a-Ta2O5-Al2O3-SiO2-Sc2O3 (24.6 mol% SiO2, 19.3 mol% Al2O3 and 12.3 mol% Sc2O3, balance Ta2O5) was studied in ML-r2SCAN meta-GGA (remark: a learned potential made the glass), where its estimated gap with tail states equals 3.82 eV.

a-As69Se24S7 was studied in ML-r2SCAN+D3 (remark: a learned potential made the glass), where its estimated E_gap (excl. tail states) equals 1.46 eV.

Within ML-r2SCAN meta-GGA, a-MgO-SiO2-Sc2O3 (20.2 mol% SiO2 and 6.4 mol% Sc2O3, balance MgO) (remark: a learned potential made the glass) is found to have an estimated gap with tail states of 3.91 eV.

Within ML-HSE06 hybrid DFT, a-Te52Sb24Al24 (remark: a learned potential made the glass) is found to have an estimated E_gap (excl. tail states) of 1.63 eV.